Mg6PdPt5 (Cmmm) by ML-DFT-r2SCAN -> plasma frequency 6.53 eV
Sc3O2Te2 (C2/m, monoclinic) by ML-DFT-r2SCAN -> bulk modulus 78 GPa